ML-r2SCAN meta-GGA predicts that crystalline IrRh on amorphous HfO2 with 2 O/nm² between them (remark: a learned potential made the glass) has an unrelaxed W_sep of 1.67 J/m^2. ML-r2SCAN meta-GGA gives crystalline MoW on amorphous ZrO2 with 4.5 O/nm² between them (remark: a learned potential made the glass) an unrelaxed W_sep of 3.15 J/m^2.